- thallium (0001)/hafnium monosilicide (210) interface: ML-r²SCAN+rVV10 (remark: this method failed a lab check) work of separation W_sep 1.27 J/m²
- magnesium (0001)/α-cristobalite-type silica (001) interface: ML-r²SCAN+rVV10 (remark: this method failed a lab check) work of separation W_sep 1.74 J/m²
- copper (111)/yttrium fluoride (001) interface: ML-r²SCAN+rVV10 (remark: this method failed a lab check) work of separation W_sep 0.59 J/m²
- tungsten (110)/magnesium oxide (001) interface: ML-r²SCAN+rVV10 (remark: this method failed a lab check) work of separation W_sep 0.91 J/m²
- vanadium (110)/PdCoO2 (01−12) interface: ML-r²SCAN+rVV10 (remark: this method failed a lab check) work of separation W_sep 4.42 J/m²
- tin (100)/niobium nitride (110) interface: ML-r²SCAN+rVV10 (remark: this method failed a lab check) work of separation W_sep 2.03 J/m²
- nickel (001)/tungsten trioxide (001) interface: ML-r²SCAN+rVV10 (remark: this method failed a lab check) work of separation W_sep 1.17 J/m²
- rhodium (111)/Ca-ended calcium zirconate (010) interface: ML-r²SCAN+rVV10 (remark: this method failed a lab check) work of separation W_sep 1.33 J/m²
- Na(110) on LaOBr(001) (matlockite structure): ML-r²SCAN+rVV10 (remark: this method failed a lab check) work of separation W_sep 0.20 J/m²
- TiN(001) on B2O3(01−11) (trigonal boria structure): ML-r²SCAN+rVV10 (remark: this method failed a lab check) work of separation W_sep 0.40 J/m²
- palladium (111)/WC-ended ditungsten carbide (110) interface: ML-r²SCAN+rVV10 (remark: this method failed a lab check) work of separation W_sep 4.34 J/m²
- platinum (001)/Ta-ended Ta2AlC (0001) interface: ML-r²SCAN+rVV10 (remark: this method failed a lab check) work of separation W_sep 6.39 J/m²
- thallium (0001)/calcium fluoride (110) interface: ML-r²SCAN+rVV10 (remark: this method failed a lab check) work of separation W_sep 0.36 J/m²
- sodium (110)/beryllium aluminate (101) interface: ML-r²SCAN+rVV10 (remark: this method failed a lab check) work of separation W_sep 0.94 J/m²
- vanadium (110)/β-gallia-type gallium oxide (010) interface: ML-r²SCAN+rVV10 (remark: this method failed a lab check) work of separation W_sep 3.83 J/m²
- Ag(111) on Hf-ended HfB2(0001) (aluminium diboride structure): ML-r²SCAN+rVV10 (remark: this method failed a lab check) work of separation W_sep 3.31 J/m²
- rhodium (111)/yttrium diboride (10−11) interface: ML-r²SCAN+rVV10 (remark: this method failed a lab check) work of separation W_sep 4.08 J/m²
- cerium (001)/yttrium phosphate (100) interface: ML-r²SCAN+rVV10 (remark: this method failed a lab check) work of separation W_sep 1.04 J/m²
- Ag(111) on Sc-ended ScB2(11−21) (aluminium diboride structure): ML-r²SCAN+rVV10 (remark: this method failed a lab check) work of separation W_sep 1.88 J/m²
- aluminum (111)/titanium nitride (110) interface: ML-r²SCAN+rVV10 (remark: this method failed a lab check) work of separation W_sep 2.69 J/m²
- Tl(0001) on BaWO4(101) (scheelite structure): ML-r²SCAN+rVV10 (remark: this method failed a lab check) work of separation W_sep 0.36 J/m²
- chromium (110)/zinc aluminate (001) interface: ML-r²SCAN+rVV10 (remark: this method failed a lab check) work of separation W_sep 1.41 J/m²
- CuAu (101)/Al-ended Ta2AlC (0001) interface: ML-r²SCAN+rVV10 (remark: this method failed a lab check) work of separation W_sep 3.29 J/m²
- zirconium (0001)/tetragonal zirconia-type zirconia (101) interface: ML-r²SCAN+rVV10 (remark: this method failed a lab check) work of separation W_sep 2.39 J/m²
- lead (111)/yttrium fluoride (010) interface: ML-r²SCAN+rVV10 (remark: this method failed a lab check) work of separation W_sep 0.26 J/m²
- platinum (111)/nickel germanide (111) interface: ML-r²SCAN+rVV10 (remark: this method failed a lab check) work of separation W_sep 3.37 J/m²
- cobalt aluminide (110)/Ti-ended pentatitanium trisilicide (0001) interface: ML-r²SCAN+rVV10 (remark: this method failed a lab check) work of separation W_sep 3.27 J/m²
- ruthenium aluminide (110)/strontium oxide (110) interface: ML-r²SCAN+rVV10 (remark: this method failed a lab check) work of separation W_sep 1.54 J/m²
- iridium (111)/rhenium trioxide (110) interface: ML-r²SCAN+rVV10 (remark: this method failed a lab check) work of separation W_sep 0.79 J/m²
- lanthanum (111)/lanthanum phosphate (001) interface: ML-r²SCAN+rVV10 (remark: this method failed a lab check) work of separation W_sep 1.16 J/m²
- yttrium (0001)/rutile-type titanium dioxide (110) interface: ML-r²SCAN+rVV10 (remark: this method failed a lab check) work of separation W_sep 3.65 J/m²
- aluminum (111)/tungsten monoboride (112) interface: ML-r²SCAN+rVV10 (remark: this method failed a lab check) work of separation W_sep 2.88 J/m²